Estimated by a model fitted to DFT

Task: estimate the ML-r²SCAN+rVV10 result for Al(001) on BiOCl(001) (matlockite structure) (remark: this method failed a lab check: a work of adhesion's change between two substrates).
Answer: work of separation (WoS) 0.28 J/m²

Q: What does ML-r²SCAN+rVV10 give for a film of Pm-3m LaMg(110) on Pnma Sr<sub>2</sub>Sn(100) (remark: this method failed a lab check: work of separation)?
A: The work of interfacial separation is 0.96 J/m².

Q: What does ML-r²SCAN+rVV10 give for P213 CoSi(110) on Imma Zn2SnO4(010) [spinel (110)] (remark: this method failed a lab check: work of separation)?
A: The work of interfacial separation is 3.45 J/m².

Task: estimate the ML-r²SCAN+rVV10 result for a film of P6/mmm LaCu<sub>2</sub>(0001) on P6/mmm YB<sub>2</sub>(10-11).
Answer: work of interfacial separation 2.74 J/m²